Calculated results with some random noise added

| Crystal | Symmetry | Case | Theory | Remark | Result |
|---|---|---|---|---|---|
| HfO2 | Pca21 | Y on Hf's site next to a vacancy of O | approximate HSE06 | - | transition level above valence band (0/-1) 4.64 eV |
| 4H-SiC | - | B–Cl complex (B(C)–Cl(C)) | approximate HSE06 | - | transition level above valence band (+2/+1) 2.25 eV |
| α-quartz SiO2 | P3221 | C on O's site next to F on O's site | approximate HSE06 | C_O–F_O(+1) has rearranged away from the named sites; C_O–F_O(0) has rearranged away from the named sites | transition level above valence band (+1/0) 1.57 eV |
| wurtzite GaN | - | As–Li complex (As(N)–Li(Ga)) | approximate HSE06 | As_N–Li_Ga can rearrange into a lower defect | transition level above valence band (0/-1) 1.4 eV |
| ordered Hf0.5Zr0.5O2 | Pc, No. 7 | C–Y complex (C(O)–Y(Zr)), an ordered alloy | approximate HSE06 | C_O–Y_Zr(+5) has rearranged away from the named sites; C_O–Y_Zr(+5) may not be converged; the host may rearrange around C_O–Y_Zr(+3) | transition level above valence band (+5/+3) 2.42 eV |
| monoclinic ZrO2 | - | N–Y complex (N(O)–Y(Zr)) | approximate HSE06 | - | transition level above valence band (+3/+1) 1.68 eV |
| C-type Y2O3 | - | O–O complex (O(i)–O(i)) | approximate HSE06 | - | transition level above valence band (0/-2) 2.27 eV |
| wurtzite AlN | - | Y–vacancy complex (Y(Al)–V(N)) | approximate HSE06 | at or just beyond a band edge in HSE06 | transition level above valence band (-2/-3) 6.29 eV |